Properties predicted by machine learning for real and hypothetical materials:

ML-r²SCAN shifted to the HSE06 gap run on orthorhombic LiLa4MnS8 (Cmmm) finished: refractive index at long wavelengths = 2.70
ML-r²SCAN+rVV10 shifted to the HSE06 gap run on triclinic Ca(H2SO4)2(HSO4)2 (P-1) finished: refractive index at long wavelengths = 1.537
ML-r²SCAN shifted to the HSE06 gap run on rhombohedral K3PdIn3O8 (R-3m) finished: refractive index at long wavelengths = 1.96
ML-r²SCAN shifted to the HSE06 gap run on monoclinic Ca2Al2SiO7 (P21) finished: refractive index at long wavelengths = 1.65
ML-r²SCAN shifted to the HSE06 gap run on double perovskite Ba2LuTaO6 finished: refractive index at long wavelengths = 2.02
ML-r²SCAN shifted to the HSE06 gap run on monoclinic SiAg6SF14 (P21/c) finished: refractive index at long wavelengths = 1.75
ML-r²SCAN shifted to the HSE06 gap run on monoclinic Np(SeO3)2 (P21/c) finished: refractive index at long wavelengths = 1.93
ML-r²SCAN+rVV10 shifted to the HSE06 gap run on triclinic C19H16O3 (P-1) finished: refractive index at long wavelengths = 1.81
ML-r²SCAN+rVV10 shifted to the HSE06 gap run on monoclinic C6H18Cl2O6P2Pd (Cc) finished: refractive index at long wavelengths = 1.65
ML-r²SCAN shifted to the HSE06 gap run on monoclinic Ca2CuAuO6 (Cm) finished: refractive index at long wavelengths = 2.50
ML-r²SCAN+rVV10 shifted to the HSE06 gap run on monoclinic CdGe4Te3Se2 (Cc) finished: refractive index at long wavelengths = 4.41
ML-r²SCAN+rVV10 shifted to the HSE06 gap run on orthorhombic GeAu2SnSe4 (I222) finished: refractive index at long wavelengths = 3.00
ML-r²SCAN+rVV10 shifted to the HSE06 gap run on tetragonal BeCl4O2F8 (I422) finished: refractive index at long wavelengths = 1.68
ML-r²SCAN+rVV10 shifted to the HSE06 gap run on monoclinic ThSnC2O5 (C2/c) finished: refractive index at long wavelengths = 2.03
ML-r²SCAN shifted to the HSE06 gap run on orthorhombic Na2BeF4 (Ama2) finished: refractive index at long wavelengths = 1.370
ML-r²SCAN+U shifted to the HSE06 gap run on cubic Ca2MnWO6 (Fm-3m) finished: refractive index at long wavelengths = 2.15
ML-r²SCAN shifted to the HSE06 gap + SOC run on rhombohedral CsTl2LaI6 (R3) finished: refractive index at long wavelengths = 1.98
ML-r²SCAN+rVV10 shifted to the HSE06 gap run on triclinic CsMgCeCl6 (P-1) finished: refractive index at long wavelengths = 1.561
ML-r²SCAN shifted to the HSE06 gap run on cubic Rb4LiPu3O12 (Im-3m) finished: refractive index at long wavelengths = 2.21
ML-r²SCAN+rVV10 shifted to the HSE06 gap run on BaZnGeS4 (Ama2) finished: refractive index at long wavelengths = 2.19
ML-r²SCAN+rVV10 shifted to the HSE06 gap run on rhombohedral CsYSe2 (R-3m) finished: refractive index at long wavelengths = 2.25
ML-r²SCAN shifted to the HSE06 gap run on cubic Ta3AlCd6Bi2O18 (P23) finished: refractive index at long wavelengths = 2.17
ML-r²SCAN shifted to the HSE06 gap run on trigonal Rb2WF6 (P-31m) finished: refractive index at long wavelengths = 1.509
ML-r²SCAN+rVV10 shifted to the HSE06 gap run on tetragonal Rb2K2OF2 (I4/mmm) finished: refractive index at long wavelengths = 1.557
ML-r²SCAN+U shifted to the HSE06 gap run on orthorhombic Lu2ZrTiSn2O11 (C2221) finished: refractive index at long wavelengths = 2.04
ML-r²SCAN+rVV10 shifted to the HSE06 gap run on tetragonal Ba4SbSe2Br (I4/mmm) finished: refractive index at long wavelengths = 2.43
ML-r²SCAN shifted to the HSE06 gap run on cubic CaGd2O4 (Fd-3m) finished: refractive index at long wavelengths = 1.87
ML-r²SCAN shifted to the HSE06 gap run on Sr4CaAu2O8 (I4/mmm) finished: refractive index at long wavelengths = 2.06
ML-r²SCAN shifted to the HSE06 gap + SOC run on hexagonal Ba3AuBi3 (P63/m) finished: refractive index at long wavelengths = 3.79
ML-r²SCAN+U shifted to the HSE06 gap run on monoclinic Ni2Fe3O8 (C2/c) finished: refractive index at long wavelengths = 2.81
ML-r²SCAN+U shifted to the HSE06 gap run on triclinic SrCo(CO3)F2 (P1) finished: refractive index at long wavelengths = 1.63
ML-r²SCAN+rVV10 shifted to the HSE06 gap run on cubic Cs2Hg(CN)4 (Fd-3m) finished: refractive index at long wavelengths = 1.569